Estimates, from a fitted model

For each compound: ML-estimated formation enthalpy [eV atom⁻¹]; ML-estimated coefficient of thermal conductivity [W/(cm K)]; ML-estimated Debye temperature [kelvin]
CdCa2Ge2S7, -1.2 0.0108 277
Mg2BiH8I5O5, -1.1 0.0110 179
BaRb2I4, -1.9 0.0071 111
TbAl6, -0.29 0.348 430
cubic Ni0.04Mg0.96O (Fm-3m, cubic), -3.0 0.246 938
orthorhombic Br2CaO4 (Ccce, orthorhombic), -1.0 0.0172 256
cubic Ti4Li17 (F-43m, cubic), 0.06 0.255 298
GaEuSc, -0.52 0.0315 230